ML estimates for known or invented materials (not first-principles results).

AlPd₂Zr₂ (Cmmm) by ML-r2SCAN -> magnetization M 0.000 Bohr magnetons per atom
FeHf₉In₆Mg₂ (Fmm2) by ML-r2SCAN -> magnetization M 0.001 Bohr magnetons per atom